{"formula": "FeLaO6WZn", "sg": "P1", "xc": "ML-r2SCAN+U and HSE06", "largest clamped film e31f [C/m²]": 0.73}
{"formula": "Cd6Ge4Te8SeO", "sg": "P1", "xc": "ML-r2SCAN+rVV10 and r2SCAN", "largest clamped film e31f [C/m²]": 0.38}
{"formula": "F6GeLi2", "sg": "P321", "xc": "ML-DFT (r2SCAN)", "largest clamped film e31f [C/m²]": 0.130}
{"formula": "La8ScSb7S24", "sg": "Pna21", "xc": "ML-DFT (r2SCAN)", "largest clamped film e31f [C/m²]": 0.60}
{"formula": "Ba4Cl14Zn3", "sg": "P-62m", "xc": "ML-DFT (r2SCAN)", "largest clamped film e31f [C/m²]": 0.274}
{"formula": "ordered PbZr0.75Ti0.25O3", "sg": "Cm", "xc": "ML-DFT (r2SCAN)", "largest clamped film e31f [C/m²]": 8.4}
{"formula": "AgS8Sc5", "sg": "I-4", "xc": "ML-DFT (r2SCAN)", "largest clamped film e31f [C/m²]": 0.56}
{"formula": "F6Li2Si", "sg": "P321", "xc": "ML-DFT (r2SCAN)", "largest clamped film e31f [C/m²]": 0.133}
{"formula": "Ca2MgSb2", "sg": "Cmc21", "xc": "ML-r2SCAN+rVV10 and r2SCAN", "largest clamped film e31f [C/m²]": 1.12}
{"formula": "BaO6SbTa", "sg": "P312", "xc": "ML-DFT (r2SCAN)", "largest clamped film e31f [C/m²]": 0.282}
{"formula": "Ga6Ge5O25Y4", "sg": "P21", "xc": "ML-DFT (r2SCAN)", "largest clamped film e31f [C/m²]": 0.42}
{"formula": "CoSSb", "sg": "P213", "xc": "ML-DFT (r2SCAN)", "largest clamped film e31f [C/m²]": 0.110}
{"formula": "Al2H8Mg", "sg": "Amm2", "xc": "ML-r2SCAN and HSE06", "largest clamped film e31f [C/m²]": 0.141}
{"formula": "MnCoV4O12", "sg": "P1", "xc": "ML-r2SCAN+U and HSE06", "largest clamped film e31f [C/m²]": 0.225}
{"formula": "MgNiO12V4", "sg": "P1", "xc": "ML-r2SCAN+U and HSE06", "largest clamped film e31f [C/m²]": 0.183}
{"formula": "Mg2S2SeZn", "sg": "Cmc21", "xc": "ML-r2SCAN+rVV10 and r2SCAN", "largest clamped film e31f [C/m²]": 0.41}
{"formula": "ZnSc3AsTe4", "sg": "P1", "xc": "ML-r2SCAN+rVV10 and r2SCAN", "largest clamped film e31f [C/m²]": 0.256}
{"formula": "FeIn2PtTa2", "sg": "I-42d", "xc": "ML-DFT (r2SCAN)", "largest clamped film e31f [C/m²]": 1.67}
{"formula": "LiBa3Be3(BO3)3F4", "sg": "R3m", "xc": "ML-DFT (r2SCAN)", "largest clamped film e31f [C/m²]": 0.65}
{"formula": "In2Se2Te", "sg": "I41md", "xc": "ML-r2SCAN+rVV10 and r2SCAN", "largest clamped film e31f [C/m²]": 0.152}
{"formula": "GaOPZn", "sg": "R3m", "xc": "ML-DFT (r2SCAN)", "largest clamped film e31f [C/m²]": 0.303}
{"formula": "CaIr2S2", "sg": "P3221", "xc": "ML-DFT (r2SCAN)", "largest clamped film e31f [C/m²]": 1.07}
{"formula": "Ba3MoN4", "sg": "Pmn21", "xc": "ML-DFT (r2SCAN)", "largest clamped film e31f [C/m²]": 1.48}
{"formula": "Li8CeO6", "sg": "P21", "xc": "ML-DFT (r2SCAN)", "largest clamped film e31f [C/m²]": 0.45}